Estimates from a network trained on simulations for materials that may not exist (not first-principles results).

Task: estimate the ML-DFT (r2SCAN) result for BaBi3 (R-3m).
Answer: solar absorptance at zero transmittance 36.3 %

Task: estimate the ML-DFT (r2SCAN) result for Ir3Sn2NiSc4 (Imm2, no. 44).
Answer: solar absorptance at zero transmittance 47.0 %

Q: What does ML-DFT (r2SCAN) give for ZnGa4Y2As3 (P-4m2, no. 115)?
A: The solar absorptance at zero transmittance is 38.2 %.

Task: estimate the ML-DFT (r2SCAN) result for In2Au2La (C2/m, no. 12).
Answer: solar absorptance at zero transmittance 38.2 %

Task: estimate the ML-DFT (r2SCAN) result for GaRuSc2N (P4/mmm, no. 123).
Answer: solar absorptance at zero transmittance 43.1 %

Task: estimate the ML-DFT (r2SCAN) result for RuY2B6 (Pbam, no. 55).
Answer: solar absorptance at zero transmittance 54.3 %

Task: estimate the ML-DFT (r2SCAN) result for Ir2Ge5 (P6_3/mmc, no. 194).
Answer: solar absorptance at zero transmittance 43.7 %

Task: estimate the ML-DFT (r2SCAN) result for Rh2Ti3Si3 (Cmcm, no. 63).
Answer: solar absorptance at zero transmittance 45.3 %

Task: estimate the ML-DFT (r2SCAN) result for Pt2Ni2La3Si4 (Immm, no. 71).
Answer: solar absorptance at zero transmittance 47.0 %

Task: estimate the ML-DFT (r2SCAN) result for Sc2RhC (Pm).
Answer: solar absorptance at zero transmittance 47.6 %

Task: estimate the ML-r2SCAN+rVV10 result for SrLaSi (P4/nmm, no. 129).
Answer: solar absorptance at zero transmittance 55.6 %

Q: What does ML-DFT (r2SCAN) give for ZnCuNi (Imm2, no. 44)?
A: The solar absorptance at zero transmittance is 33.3 %.

Q: What does ML-DFT (r2SCAN) give for Zn6MgCa12 (Im-3, no. 204)?
A: The solar absorptance at zero transmittance is 26.5 %.

Task: estimate the ML-DFT (r2SCAN) result for Ni2IrGe4 (C2/m, no. 12).
Answer: solar absorptance at zero transmittance 44.3 %

Q: What does ML-DFT (r2SCAN) give for Mn4AuC2Bi (P-6m2, no. 187)?
A: The solar absorptance at zero transmittance is 40.8 %.

Task: estimate the ML-DFT (r2SCAN) result for Cu8BaP4 (I4/m, no. 87).
Answer: solar absorptance at zero transmittance 54.9 %

Task: estimate the ML-DFT (r2SCAN) result for Pt9Y2Ba (R-3m, no. 166).
Answer: solar absorptance at zero transmittance 38.0 %

Task: estimate the ML-DFT (r2SCAN) result for W4Mg2Ca3 (C2/m, no. 12).
Answer: solar absorptance at zero transmittance 45.0 %

Task: estimate the ML-DFT (r2SCAN) result for Sm4Cu3RhLa2 (P-4m2, no. 115).
Answer: solar absorptance at zero transmittance 39.9 %

Task: estimate the ML-DFT (r2SCAN) result for Mn4ErB (P-6m2, no. 187).
Answer: solar absorptance at zero transmittance 45.3 %

Task: estimate the ML-DFT (r2SCAN) result for BaSrSi12Pt12 (P-1, no. 2).
Answer: solar absorptance at zero transmittance 52.5 %

Q: What does ML-DFT (r2SCAN) give for HgOs5P (P4/mmm, no. 123)?
A: The solar absorptance at zero transmittance is 36.2 %.

Task: estimate the ML-DFT (r2SCAN) result for Sc4Ni4Ru3Rh (Pnma).
Answer: solar absorptance at zero transmittance 36.1 %

Q: What does ML-DFT (r2SCAN) give for MnSrSi (P6_3/mmc, no. 194)?
A: The solar absorptance at zero transmittance is 57.3 %.